Neural-network predictions for known or invented materials (not simulated directly):

Task: estimate the ML-r2SCAN+U result for Mg2ScUO6 [P1] (remark: without LO-TO splitting).
Answer: top zone-centre optical mode 706 cm-1

Task: estimate the ML-r2SCAN meta-GGA result for BaMg2SnF8 [R3, no. 146] (remark: without LO-TO splitting).
Answer: top zone-centre optical mode 501 cm-1

Task: estimate the ML-r2SCAN meta-GGA result for ordered Ti3Si0.5Sn0.5B2 [Cm, no. 8] (remark: without LO-TO splitting).
Answer: top zone-centre optical mode 676 cm-1

Task: estimate the ML-r2SCAN+rVV10 result for HgBPNO6 [Cm, no. 8] (remark: without LO-TO splitting).
Answer: top zone-centre optical mode 1710 cm-1

Task: estimate the ML-r2SCAN+rVV10 result for FrBi3Te5 [C2/m, no. 12] (remark: without LO-TO splitting).
Answer: top zone-centre optical mode 149 cm-1

Task: estimate the ML-r2SCAN+rVV10 result for GeBrCl [Pnma] (remark: without LO-TO splitting).
Answer: top zone-centre optical mode 273 cm-1

Task: estimate the ML-r2SCAN meta-GGA result for AgAuF4 [Fddd, no. 70] (remark: without LO-TO splitting).
Answer: top zone-centre optical mode 555 cm-1

Task: estimate the ML-r2SCAN meta-GGA result for CuCr4SnSe8 [F-43m] (remark: without LO-TO splitting).
Answer: top zone-centre optical mode 268 cm-1

Q: What does ML-r2SCAN+rVV10 give for BaMgMo6S8 [P212121, no. 19] (remark: without LO-TO splitting)?
A: The top zone-centre optical mode is 459 cm-1.

Q: What does ML-r2SCAN meta-GGA give for AgPd2F5 [C2/m, no. 12] (remark: without LO-TO splitting)?
A: The top zone-centre optical mode is 517 cm-1.

Task: estimate the ML-r2SCAN+rVV10 result for CaGa2Br8 [I41/acd, no. 142] (remark: without LO-TO splitting).
Answer: top zone-centre optical mode 294 cm-1

Task: estimate the ML-r2SCAN meta-GGA result for Ca(SH)2 [Pnnm] (remark: without LO-TO splitting).
Answer: top zone-centre optical mode 2798 cm-1

Task: estimate the ML-r2SCAN+U result for Li2SrSiO5 [P4/nmm] (remark: without LO-TO splitting).
Answer: top zone-centre optical mode 1051 cm-1

Q: What does ML-r2SCAN meta-GGA give for CaTi2B2O8 [Pnma, no. 62] (remark: without LO-TO splitting)?
A: The top zone-centre optical mode is 1185 cm-1.

Task: estimate the ML-r2SCAN meta-GGA result for BaAl2Se4 [P21/c, no. 14] (remark: without LO-TO splitting).
Answer: top zone-centre optical mode 428 cm-1

Q: What does ML-r2SCAN meta-GGA give for Rb2Te2O7 [C2/c, no. 15] (remark: without LO-TO splitting)?
A: The top zone-centre optical mode is 831 cm-1.